Surrogate-model predictions

When rhombohedral RbLuO₂(101̄4) on a rhombohedral KLaS₂(101̄1) substrate is calculated with estimated r2SCAN+rVV10, the work of separation is 0.49 J m⁻².
We ran estimated r2SCAN+rVV10 on β-Mo₂N(001) on a bcc Nb(100) substrate and found that its work of separation is 3.94 J m⁻².
When P4/mmm CuAu(110) on Pm-3m ScF3(110) is calculated with estimated r2SCAN+rVV10 (remark: this method failed a lab check: work of separation), the work of separation is 0.42 J m⁻².
We ran estimated r2SCAN+rVV10 on cubic TiC(100) on a cubic LaPb₃(110) substrate and found that its work of separation is 1.34 J m⁻².
We ran estimated r2SCAN+rVV10 on Fm-3m SrS(100) on P-3m1 CaMg2N2(0001) and found that its work of separation is 0.56 J m⁻².
When Pnma PtSi(101) on C2/m Ni3Sn4(100) is calculated with estimated r2SCAN+rVV10, the work of separation is 2.98 J m⁻².
We ran estimated r2SCAN+rVV10 on fcc Au(100) on a cubic RhSi(110) substrate and found that its work of separation is 2.59 J m⁻².
We ran estimated r2SCAN+rVV10 on tetragonal TaP(103) on a fcc Ni(100) substrate and found that its work of separation is 3.92 J m⁻².
When sillenite Bi₁₂SiO₂₀(100) on a tetragonal HfO₂(001) substrate is calculated with estimated r2SCAN+rVV10, the work of separation is 1.46 J m⁻².
We ran estimated r2SCAN+rVV10 on CsCl-type PrHg(111) on a cubic SrTiO₃(100) substrate (remark: this method failed a lab check: work of separation) and found that its work of separation is 1.87 J m⁻².
When cubic Ir(100) on an orthorhombic HfSi₂(021) substrate is calculated with estimated r2SCAN+rVV10, the work of separation is 5.2 J m⁻².
We ran estimated r2SCAN+rVV10 on cubic TaIr₃(100) on a hexagonal SrPd₅(101̄0) substrate and found that its work of separation is 4.55 J m⁻².